Estimated by a model fitted to DFT

[estimated r2SCAN+rVV10] cerium (111) deposited on yttrium fluoride (111) (remark: this method failed a lab check: a work of adhesion's change between two substrates): work of separation = 1.1 J/m²